Estimates, from a fitted model

For each compound: ML-estimated band gap energy [electronvolts]; ML-estimated formation energy [eV/atom]
Ba3P2S7: 3.7 -1.6
CBr: 3.6 0.10
CuHf3Nb2Se12: 0.74 -1.1
CaCu2S4Sr: 1.6 -1.3
Br2Pt: 1.9 -0.32
YRbSe3O8: 4.5 -1.8
Cl12PdTe2: 1.9 -0.61
Y0.1Ho1.9S3: 2.6 -2.3
BaGa2PbS8Sn2: 2.2 -0.9
Cs2EuSnSe4: 1.8 -1.4
BIO3Pb2: 3.3 -1.6
Li3Se3Y: 2.7 -1.7
CsSe8Si3Tl3: 2.0 -0.67
Ga2GePbS6: 2.5 -0.69
Tl0.1Cu0.9InSe2: 1.1 -0.51
FeSb2Te4: 0.18 -0.15